Estimated by a model fitted to DFT

| compound | theory | remark | work of separation [J/m²] |
|---|---|---|---|
| PdCoO$_2$(0001) on a La$_2$O$_2$S(01$\bar{1}$1) substrate | ML-estimated r2SCAN+rVV10 | this method failed a lab check: work of separation | 2.05 |